# Output of a DFT surrogate for possibly hypothetical materials (not simulated directly)

We ran ML-r²SCAN+rVV10 with HSE06 band edges on RbDyO₂(0001) [R-3m]/Ba₃MgNb₂O₉(10-12) [P-3m1], coincidence cell 3 (remark: 4f levels left out) and found that its conduction offset (film less substrate) is 4.29 eV.
We ran ML-r²SCAN+rVV10 with HSE06 band edges on Sr₂TiO₄(001) [I4/mmm]/Sr₂Ta₂O₇(010) [Cmcm], coincidence cell 2 and found that its conduction offset (film less substrate) is 0.73 eV.
When Pr₂O₂S(0001) [P-3m1]/GaSb(100) [F-43m], coincidence cell 4 is calculated with ML-r²SCAN+rVV10 with HSE06 band edges (remark: 4f levels left out), the conduction offset (film less substrate) is 0.68 eV.
We ran ML-r²SCAN+rVV10 with HSE06 band edges on GeSe(001) [Pnma]/SrCl₂(111) [Fm-3m] and found that its conduction offset (film less substrate) is -2.30 eV.
We ran ML-r²SCAN+rVV10 with HSE06 band edges on ScAlCO(01-12) [R-3m]/TaON(100) [P2₁/c] and found that its conduction offset (film less substrate) is 0.72 eV.
When Ba₃In₂O₆(001) [I4/mmm]/NaCl(100) [Fm-3m] is calculated with ML-r²SCAN+rVV10 with HSE06 band edges, the conduction offset (film less substrate) is -3.14 eV.
We ran ML-r²SCAN+rVV10 with HSE06 band edges on BaSiN₂(010) [Cmce]/ZnPdF₆(01-12) [R-3] and found that its conduction offset (film less substrate) is 2.96 eV.
When MoS₂(0001) [R3m]/CdCN₂(01-12) [R-3m] is calculated with ML-r²SCAN+rVV10 with HSE06 band edges, the conduction offset (film less substrate) is -2.34 eV.
When P-3m1 CaI2(0001) on Fd-3m Ag2MoO4(110) is calculated with ML-r²SCAN+rVV10 with HSE06 band edges, the conduction offset (film less substrate) is 0.22 eV.
When AlInP₂(112) [P-4m2] [zincblende (110)]/ZnSiO₃(110) [C2/c] is calculated with ML-r²SCAN+rVV10 with HSE06 band edges, the conduction offset (film less substrate) is -0.60 eV.
We ran ML-r²SCAN+rVV10 with HSE06 band edges on HfS₂(0001) [P-3m1]/SnO₂(110) [P4₂/mnm] and found that its conduction offset (film less substrate) is 1.15 eV.
We ran ML-r²SCAN+rVV10 with HSE06 band edges on I4/mmm Ca4Bi2O(001) on P63mc GaN(10-10) and found that its conduction offset (film less substrate) is 0.21 eV.
We ran ML-r²SCAN+rVV10 with HSE06 band edges on MgGeAs₂(100) [I-42d]/Ge₄As₂Te₇(0001) [R-3m] and found that its conduction offset (film less substrate) is 0.85 eV.
We ran ML-r²SCAN+rVV10 with HSE06 band edges on GeSe(100) [Pnma]/Cu₂CdGeSe₄(001) [I-42m] and found that its conduction offset (film less substrate) is 0.48 eV.
We ran ML-r²SCAN+rVV10 with HSE06 band edges on ZnGeN₂(010) [Pna2₁]/BaSnO₃(110) [Pm-3m] and found that its conduction offset (film less substrate) is 2.25 eV.
When Ca₂Ta₂O₇(100) [Fd-3m]/LaOS(201) [Cmce] is calculated with ML-r²SCAN+rVV10 with HSE06 band edges, the conduction offset (film less substrate) is -0.07 eV.
We ran ML-r²SCAN+rVV10 with HSE06 band edges on BiSe₂(100) [C2/m]/Ge(111) [Fd-3m], coincidence cell 3 and found that its conduction offset (film less substrate) is -0.28 eV.
When RuAs₂(010) [Pnnm]/ScPtSb(110) [F-43m] is calculated with ML-r²SCAN+rVV10 with HSE06 band edges, the conduction offset (film less substrate) is -0.98 eV.
We ran ML-r²SCAN+rVV10 with HSE06 band edges on Pm-3m SrTiO3(100) on P3121 Te(10-10) and found that its conduction offset (film less substrate) is 0.89 eV.
When Ag₂BaGeS₄(110) [I-42m]/PtS₂(0001) [P-3m1] is calculated with ML-r²SCAN+rVV10 with HSE06 band edges, the conduction offset (film less substrate) is 1.30 eV.
We ran ML-r²SCAN+rVV10 with HSE06 band edges on AgGaSe₂(110) [I-42d]/K₂PtCl₆(110) [Fm-3m] and found that its conduction offset (film less substrate) is 0.49 eV.
We ran ML-r²SCAN+rVV10 with HSE06 band edges on MnTe(0001) [P6₃/mmc]/AlGaAs₂(112) [P-4m2] [zincblende (110)] and found that its conduction offset (film less substrate) is -0.33 eV.
We ran ML-r²SCAN+rVV10 with HSE06 band edges on Nb₂O₅(100) [C2/c]/NbFeSb(100) [F-43m] and found that its conduction offset (film less substrate) is -0.22 eV.
When F-43m ErAuSn(100) on Pnma Ca2Si(011) is calculated with ML-r²SCAN+rVV10 with HSE06 band edges (remark: 4f levels left out), the conduction offset (film less substrate) is -0.28 eV.
When Ba₂OTe(001) [P4/nmm]/Ba₄Ta₂O₉(10-10) [P6₃/m] is calculated with ML-r²SCAN+rVV10 with HSE06 band edges, the conduction offset (film less substrate) is -1.71 eV.
We ran ML-r²SCAN+rVV10 with HSE06 band edges on Pnma SrCO3(100) on P63/mmc BN(0001) and found that its conduction offset (film less substrate) is 0.18 eV.
We ran ML-r²SCAN+rVV10 with HSE06 band edges on Y₃Al₅O₁₂(110) [Ia-3d]/GdAlO₃(001) [Pnma] (remark: 4f levels left out) and found that its conduction offset (film less substrate) is -0.95 eV.
We ran ML-r²SCAN+rVV10 with HSE06 band edges on Lu₂SiO₅(10-1) [C2/c]/CaPdF₆(01-12) [R-3] and found that its conduction offset (film less substrate) is 4.04 eV.
We ran ML-r²SCAN+rVV10 with HSE06 band edges on CuAlS₂(110) [I-42d]/PtO₂(010) [Pnnm] and found that its conduction offset (film less substrate) is 1.51 eV.
When SnS(100) [Pnma]/HfO₂(110) [Fm-3m] is calculated with ML-r²SCAN+rVV10 with HSE06 band edges, the conduction offset (film less substrate) is -1.57 eV.
We ran ML-r²SCAN+rVV10 with HSE06 band edges on Pna21 MgGeN2(010) on I4/mmm Dy2O2Te(103) (remark: 4f levels left out) and found that its conduction offset (film less substrate) is 0.86 eV.
We ran ML-r²SCAN+rVV10 with HSE06 band edges on K₃OI(110) [Pm-3m]/Cu₂O(110) [Pn-3m] and found that its conduction offset (film less substrate) is 0.43 eV.